(130)-oriented FrLa₂CuSe₄ surface (space group Cmcm, no. 63), from the bulk band edges | ML-r2SCAN+rVV10 | IP 4.26 eV
(001)-oriented K₉BiP₄S₁₆ surface (space group P2₁2₁2, no. 18), from the bulk band edges | ML-r2SCAN+rVV10 | IP 4.73 eV
BaSnO3 (space group R3c), (11-20) surface, from the bulk band edges | ML-DFT-HSE06 | IP 7.63 eV
(111)-oriented Bi₂La₂Al₂O₉ surface (space group Pbam, no. 55), from the bulk band edges | ML-DFT-HSE06 | IP 5.95 eV
(11-3)-oriented LaMg₃P₃ surface (space group C2/m, no. 12), from the bulk band edges | ML-DFT-HSE06 | IP 4.56 eV
(021)-oriented Ba₂CaP₂ surface (space group Ibam, no. 72), from the bulk band edges | ML-DFT-HSE06 | IP 2.72 eV
Ca3Sc2O6 (space group I4/mmm), (103) surface, from the bulk band edges | ML-DFT-r2SCAN | IP 3.82 eV
(001)-oriented La₂ZrO₅ surface (space group Cmcm, no. 63), from the bulk band edges | ML-DFT-HSE06 | IP 5.05 eV